Compound & Space group & System & Method & Lattice thermal conductivity in 100 nm grains [W/(m K)] \\
\hline
trigonal Ho$_6$Ga$_2$SiS$_{14}$ & P3 & at 300 K & ML-r²SCAN & 1.02 \\